These calculated values have been blurred a little, so none is exact

1. o-HfO<sub>2</sub> in Pca2<sub>1</sub>, pair made of N replacing O and a H interstitial defect: approximate HSE06 binding energy (positive means attraction) for (N<sub>O</sub>–H<sub>i</sub>) (q = 0) from N<sub>O</sub> (q = -1) + H<sub>i</sub> (q = +1) 0.85 eV
2. GaN, pair made of B replacing Ga and a H interstitial defect: approximate HSE06 binding energy (positive means attraction) for p-type limit, E<sub>F</sub> = E<sub>v</sub> 1.41 eV